Machine-learning estimates, not calculations

ML-predicted r2SCAN+rVV10 gives a KF(100)/Be<sub>2</sub>C(111) stack a work of separation (WoS) of 0.54 J/m2.
ML-predicted r2SCAN+rVV10 predicts that P-43m Cu3TaSe4(100) on I-42m Cu2CdGeSe4(001) has a work of separation (WoS) of 0.78 J/m2.
ML-predicted r2SCAN+rVV10 gives a SrSn<sub>2</sub>As<sub>2</sub>(0001)/Ni<sub>2</sub>Ge(001) stack a work of separation (WoS) of 1.83 J/m2.
ML-predicted r2SCAN+rVV10 gives a V<sub>8</sub>N(100)/ZrMo<sub>2</sub>(110) stack a work of separation (WoS) of 4.97 J/m2.
ML-predicted r2SCAN+rVV10 gives I4/mmm Ca4Sb2O(001) on Fm-3m RbBr(110) a work of separation (WoS) of 0.31 J/m2.
ML-predicted r2SCAN+rVV10 predicts that an YSe(100)/In(101) stack has a work of separation (WoS) of 1.08 J/m2.
ML-predicted r2SCAN+rVV10 predicts that a VNi<sub>3</sub>(112)/Ni<sub>2</sub>B(101) stack has a work of separation (WoS) of 4.59 J/m2.
ML-predicted r2SCAN+rVV10 predicts that a V<sub>3</sub>Sn(100)/V<sub>3</sub>Ge(100) stack has a work of separation (WoS) of 4.82 J/m2.
ML-predicted r2SCAN+rVV10 gives a TaC(100)/MnO<sub>2</sub>(100) stack (remark: this method failed a lab check: work of separation) a work of separation (WoS) of 2.11 J/m2.
ML-predicted r2SCAN+rVV10 predicts that a Mo<sub>2</sub>N(001)/ZrB<sub>2</sub>(10-11) stack has a work of separation (WoS) of 3.76 J/m2.
ML-predicted r2SCAN+rVV10 gives a Ba<sub>2</sub>ZrO<sub>4</sub>(110)/ScVO<sub>4</sub>(110) stack a work of separation (WoS) of 1.14 J/m2.
ML-predicted r2SCAN+rVV10 gives Fm-3m Mg2Ge(110) on P63mc AlN(11-20) a work of separation (WoS) of 1.38 J/m2.
ML-predicted r2SCAN+rVV10 predicts that a SiC(110) [F-43m]/CaCl<sub>2</sub>(010) stack has a work of separation (WoS) of 1.15 J/m2.
ML-predicted r2SCAN+rVV10 predicts that a Pt(111)/YbSi<sub>2</sub>(10-11) stack has a work of separation (WoS) of 4.06 J/m2.
ML-predicted r2SCAN+rVV10 gives Pm-3m ScPt3(100) on Im-3m Mo(111) a work of separation (WoS) of 4.51 J/m2.
ML-predicted r2SCAN+rVV10 gives Im-3m Ta(110) on R-3m SmSI(0001) (remark: this method failed a lab check: work of separation) a work of separation (WoS) of 0.78 J/m2.
ML-predicted r2SCAN+rVV10 predicts that a TlBr(100)/MgAs<sub>4</sub>(101) stack has a work of separation (WoS) of 0.44 J/m2.
ML-predicted r2SCAN+rVV10 gives a Fe<sub>3</sub>Al(100)/ScGe(010) stack a work of separation (WoS) of 2.56 J/m2.
ML-predicted r2SCAN+rVV10 predicts that P4/mmm BaNb7O9(001) on Fm-3m Pt(100) has a work of separation (WoS) of 2.26 J/m2.
ML-predicted r2SCAN+rVV10 gives the AgMg(110)/CoSi<sub>2</sub>(110) (fluorite structure) interface (remark: this method has passed no lab check, and failed one on pairs that react) an interfacial cleavage energy of 2.27 J/m2.
ML-predicted r2SCAN+rVV10 predicts that a PdCu<sub>3</sub>(110)/HfRu(110) stack has a work of separation (WoS) of 4.06 J/m2.
ML-predicted r2SCAN+rVV10 gives a TaNi<sub>3</sub>(001)/Cu<sub>3</sub>Al(021) stack a work of separation (WoS) of 4.35 J/m2.
ML-predicted r2SCAN+rVV10 predicts that the Au(001)/VSi<sub>2</sub>(11−21) (C40 structure) interface (remark: this method has passed no lab check, and failed one on pairs that react) has an interfacial cleavage energy of 2.72 J/m2.
ML-predicted r2SCAN+rVV10 predicts that an AlB2-type YSi<sub>2</sub>(10-10)/VB<sub>2</sub>(10-11) stack has a work of separation (WoS) of 2.33 J/m2.
ML-predicted r2SCAN+rVV10 gives a Li(100)/NbGa<sub>3</sub>(001) stack a work of separation (WoS) of 2.08 J/m2.
ML-predicted r2SCAN+rVV10 predicts that Pm-3m Ba3SnO(110) on P4/mmm CoPt(101) has a work of separation (WoS) of 1.42 J/m2.
ML-predicted r2SCAN+rVV10 predicts that a VRh<sub>3</sub>(100)/TiS<sub>3</sub>(001) stack (remark: this method failed a lab check: work of separation) has a work of separation (WoS) of 2.58 J/m2.
ML-predicted r2SCAN+rVV10 gives a HoTl(100)/Be(10-10) stack a work of separation (WoS) of 2.87 J/m2.
ML-predicted r2SCAN+rVV10 gives a Rh<sub>2</sub>P(100)/MnPt(101) stack a work of separation (WoS) of 4.1 J/m2.
ML-predicted r2SCAN+rVV10 gives a Hf(10-10)/TiB(101) stack a work of separation (WoS) of 5.07 J/m2.
ML-predicted r2SCAN+rVV10 predicts that Fm-3m Ir(100) on P63/mmc Ti3Al(10-10) has a work of separation (WoS) of 6.2 J/m2.
ML-predicted r2SCAN+rVV10 gives I41md TaP(001) on Cmcm ScSi(111) a work of separation (WoS) of 3.9 J/m2.